formula; symmetry; case; method; remark; result
SrGeTe2; Pmc21; -; ML-r²SCAN+rVV10 and r²SCAN; -; mean longitudinal polar phonon 16.4 meV
KVSe2; R-3m; -; ML-r2SCAN; -; magnetisation 0.262 T
Ca2Al4Cr2Au3; P1; -; ML-r2SCAN; -; resistivity times mean free path along worst axis 53 ×10⁻¹⁶ Ω m²
SrSi; Immm; -; ML-r2SCAN; -; interband ε2 (0.5 eV) 12.5
Hf5Rh6Zn; Immm; -; ML-r2SCAN; -; reflectance (633 nm) 44.6 %
LaPtHf; Imma; -; ML-r2SCAN; probably metallic, and in good metals electrons carry most of the heat; minimum lattice thermal conductivity 0.479 W/(m K)
Y4GaSn3; P4/mmm; -; ML-r2SCAN; -; mean interband ε2 from 800 to 2500 nm 30.2
AlGa2; R3; -; ML-r2SCAN; -; elastic constant (C33) 99 GPa
HfTi2Si7Pd5Rh2; P1; -; ML-r2SCAN; -; resistivity times mean free path along best axis 26.2 ×10⁻¹⁶ Ω m²
GaInBr2Cl; P21/m; -; ML-r²SCAN+U+rVV10 shifted to the HSE06 gap; -; predicted onset above band gap 0.150 eV
Na2BaSnS4; I-42m; -; ML-r²SCAN+rVV10; -; cohesive energy 3.94 eV/atom
Li3SbO4; P2/c; Te on the Sb site; ML-HSE06; further charges may be stable; transition level below conduction band (+1/0) 1.36 eV
Rb3CrH6; Fm-3m; -; ML-r2SCAN; -; gap slope with pressure 28 meV/GPa
GaPd14Ir; P4/mmm; -; ML-r2SCAN; -; interband ε2 (3 eV) 10.4
ZnGeP2; I-42d; Se on the P site; ML-HSE06; further charges may be stable; transition level below conduction band (+1/0) 0.26 eV
Dy9Y4VAsS8; P-3m1; -; ML-r2SCAN; -; elastic constant (C13) 56 GPa
TaMn3Nb2Pt3; Amm2; -; ML-PBEsol; -; largest atomic moment 1.85 μB
Hf2RhNi2Ag2As4; Pm; -; ML-r2SCAN; -; predicted band gap with spin-orbit coupling 0.00 eV
ZnMoO(TeO3)2; P2_1/c; -; ML-r²SCAN+U; -; magnetisation 0.009 T
Ba2CuGe2S7; P-421m; -; ML-r2SCAN; -; distance to the next conduction band of its spin 1.41 eV
Ca4Hf3O10; Cmce; -; ML-r2SCAN; -; volume 13.2 Å³ per atom
BaCaHf2Te6; P-1; -; ML-r2SCAN; -; electron density of states mass 1.39 m_e
K4LiAlF8; Cc; -; ML-r²SCAN+rVV10; -; volume 14.4 Å³ per atom
EuSn2P2; I4/mmm; -; ML-r2SCAN; -; permittivity at 633 nm (ε2) 10.7
R-3m Al4C3 (0001)/Pm-3m SrTiO3 (100) stack; -; -; ML-r²SCAN+rVV10 with HSE06 band edges; -; conduction offset (film less substrate) 1.23 eV
YAg2Pt3; Cmmm; -; ML-r2SCAN; probably metallic, and in good metals electrons carry most of the heat; minimum lattice thermal conductivity 0.660 W/(m K)
Ca5Pt2; R-3m; -; ML-r2SCAN; -; interband ε2 (0.75 eV) 40.5
Cu4CdZnTe2S8; P-42m; -; ML-r2SCAN; -; vibrational free energy (600 K) -158 meV/atom
CdSbO2I; P2_1/m; temperature: 300 K; ML-r2SCAN; -; median lifetime (heat carriers) 8.6 ps
FrNiAgPbF11; R-3; -; ML-r2SCAN; -; distance to the next valence band 0.304 eV
Ca3CuSb2O9; Cmc21; -; ML-r2SCAN; -; minimum lattice thermal conductivity 1.46 W/(m K)
C6H4O2PAs; P2_1; -; ML-r²SCAN+rVV10 shifted to the HSE06 gap; -; refractive index at 589 nm 1.95